{"compound": "Al4In5GaCo", "space_group": "Cc", "method": "ML-DFT-r2SCAN", "absorption of a small sphere in water (700 to 1350 nm) [μm²/μm³]": 2.30}
{"compound": "Y6Os5Zn", "space_group": "Cmmm", "method": "ML-DFT-r2SCAN", "reflectance (633 nm) [%]": 57.8}
{"compound": "BaMg2Sn2O7", "space_group": "I4/mmm", "system": "at 300 K", "method": "ML-r²SCAN+U", "lattice thermal conductivity (c) [W/(m K)]": 3.9}
{"compound": "TaPd3/H-terminated diamond(111) Schottky contact", "method": "ML-r²SCAN with HSE06 band edges", "remark": "this method failed a lab check", "hole barrier [eV]": 0.65}
{"compound": "hexagonal Sc4AsC2Sb", "space_group": "P-6m2", "method": "ML-DFT-r2SCAN", "plasmonic quality −ε1/ε2 at 633 nm": 0.00}
{"compound": "monoclinic Zn2(AlO3)(OH)", "space_group": "P21", "system": "calculated at 300 K", "method": "ML-DFT-r2SCAN", "median speed (heat carriers) [km/s]": 2.85}
{"compound": "GePb2", "space_group": "I4/mcm", "method": "ML-DFT-r2SCAN", "lowest plasma frequency [eV]": 5.32}
{"compound": "tetragonal Li2BeGeS4", "space_group": "I-4", "method": "ML-HSE06, of the electrons alone, at long wavelengths", "refractive index": 2.13}
{"compound": "rhombohedral Ag3CrO3F3", "space_group": "R3", "method": "ML-DFT-r2SCAN", "hole Frohlich coupling": 4.6}
{"compound": "monoclinic BaGeSe2", "space_group": "C2/c", "method": "ML-DFT-r2SCAN", "r2SCAN gap without the coupling [eV]": 1.81}
{"compound": "tetragonal BIBi2", "space_group": "P4/mmm", "method": "ML-r²SCAN+rVV10", "unscreened plasma energy of free electrons [eV]": 3.26}
{"compound": "orthorhombic FeO(NO3)", "space_group": "Pcca", "method": "ML-r²SCAN+rVV10 and r²SCAN", "strongest infrared line [cm-1]": 1401}
{"compound": "rhombohedral Ba2NiGa", "space_group": "R3m", "method": "ML-r²SCAN+rVV10", "log moment slope with log volume": -0.96}
{"compound": "tetragonal MgNi2Zn2", "space_group": "I4/mmm", "method": "ML-DFT-r2SCAN", "mean interband ε2 from 800 to 2500 nm": 38.3}
{"compound": "orthorhombic Nb12Cr4O39", "space_group": "Pmma", "method": "ML-DFT-r2SCAN", "predicted gap slope with log volume [eV]": -0.58}
{"compound": "monoclinic Cu2RhF7", "space_group": "C2/c", "method": "ML-DFT-r2SCAN", "magnon bandwidth [meV]": 44}
{"compound": "Fe9Si2Br24F11", "space_group": "I-4m2", "method": "ML-r²SCAN+U+rVV10", "density [g/cm³]": 3.86}
{"compound": "Cu2TeSe2S", "space_group": "Cc", "method": "ML-r²SCAN and r²SCAN+rVV10", "ionic permittivity": 3.21}
{"compound": "Fm-3m SrO(100) on P63/mmc Mg3BN3(10-10)", "method": "ML-r²SCAN+rVV10", "interface dipole [eV]": -1.20}
{"compound": "rhombohedral LaHI2", "space_group": "R3m", "method": "ML-r²SCAN+rVV10", "net moment [μB/atom]": 0.000}
{"compound": "monoclinic Ba2P7Br", "space_group": "P21/m", "method": "ML-r²SCAN+rVV10", "elastic constant (C66) [GPa]": 17.1}
{"compound": "K5Sc5S4O6", "space_group": "P21", "method": "ML-DFT-r2SCAN", "isochoric specific heat at 298 K [J/(g K)]": 0.660}
{"compound": "Li3H2", "space_group": "R-3m", "method": "ML-r²SCAN+rVV10", "volume [Å³/atom]": 10.3}
{"compound": "hexagonal LiDy2RuH7", "space_group": "P63/mmc", "system": "Ru self-interstitial (Ru_i)", "method": "ML-r²SCAN with HSE06 band edges", "remark": "further charges may be stable; 4f levels left out", "transition level below conduction band (+1/0) [eV]": 0.66}